Source of all values: a machine-learned model estimating the named method's output, not calculations or measurements. Some random noise has been added.

Result for F on Ge's site next to Sc on Si's site in zinc-blende SiGe (F-43m, an ordered alloy), estimated HSE06 level, association energy (neutral defects, positive = bound): 3.1 eV.
For a substitutional Co dopant paired with a substitutional Pt dopant in diamond cubic Si (Fd$\bar{3}$m, cubic), the estimated HSE06 binding energy of the complex for neutral pair from neutral constituents (energy released on pairing) is about 0.5 eV.
The estimated HSE06 value of the sequential binding energy (energy with which the preformed neutral cluster holds one further neutral interstitial) for Ge containing an extra zirconium atom between lattice sites attached to the Mg4V complex is about 1.62 eV.
Note on the defect in diamond cubic Si (Fd-3m) made by adding an extra scandium atom between lattice sites to the vacancy-centred S2V cluster (remark: all defects neutral): incremental interstitial binding energy with estimated HSE06 is about 3.19 eV.
